Approximate values from a learned model for materials that may not exist (not first-principles results).

Q: What does ML-DFT (r2SCAN) give for Sc2TaC2 (P3m1)?
A: The bulk modulus B is 136 GPa.

Task: estimate the ML-r2SCAN+rVV10 result for RhMg2 intermetallic (P-1).
Answer: bulk modulus B 86 GPa

Q: What does ML-r2SCAN+U give for Al10Cr3Sn2O25 (Cm)?
A: The bulk modulus B is 201 GPa.

Q: What does ML-DFT (r2SCAN) give for ZrSc6Zn4Ni13 intermetallic (I4mm)?
A: The bulk modulus B is 137 GPa.